Machine-learning estimates, not calculations

Formula	Symmetry	System	Functional	Remark	Result
wurtzite AlN	#186	Fe_i-Se_N associate	ML-HSE06	shallow levels aren't counted	triple donor level (3+/2+) above E_v 0.69 eV
zinc-blende CdTe	#216	Mo_Cd-In_Cd associate	ML-estimated HSE06	shallow levels aren't counted	double donor level (2+/1+) above E_v 0.49 eV
4H-SiC	-	S_C-Cu_C associate	ML-predicted HSE06	shallow levels aren't counted	double donor level (2+/1+) above E_v 0.55 eV
zinc-blende GaAs	#216	Se_As-Cl_As associate	surrogate HSE06	shallow levels aren't counted	transition level (3+/1+) above E_v 0.61 eV
monoclinic ZrO2	-	Li_i-In_Zr associate	ML-estimated HSE06	shallow levels aren't counted	transition level (0/2-) above E_v 5.18 eV
HfSiO4	#141	V_Hf-Ta_Hf associate	ML-predicted HSE06	shallow levels aren't counted	transition level (4-/5-) above E_v 7 eV
baddeleyite-type HfO2	-	Ni_i-F_O associate	ML-predicted HSE06	shallow levels aren't counted	transition level (1-/3-) above E_v 5.63 eV
wurtzite GaN	#186	Mn_Ga-Mn_Ga associate	ML-estimated HSE06	shallow levels aren't counted	donor level (1+/0) above E_v 0.85 eV
rutile GeO2	P42/mnm	Ca on Ge's site next to P on Ge's site	surrogate HSE06	shallow levels aren't counted	double donor level (2+/1+) above E_v 0.03 eV
MgO	Fm-3m	Na on Mg's site next to interstitial C	ML-estimated HSE06	shallow levels aren't counted	acceptor ionization energy (0/1-) 3.86 eV
ZB InP	-	C_i-Ga_P associate	estimated HSE06	shallow levels aren't counted	donor level (1+/0) above E_v 0.42 eV
wurtzite BeO	#186	H_i-Ta_Be associate	estimated HSE06	shallow levels aren't counted	donor level (1+/0) above E_v 5.01 eV